Machine-learning estimates, not calculations

## Zn(0001)/Ti$_2$N(111) (anti-rutile type)
ML-predicted r2SCAN+rVV10 results
remark: this method has passed no lab check, and failed one on pairs that react
work of separation: 2.02 J/m²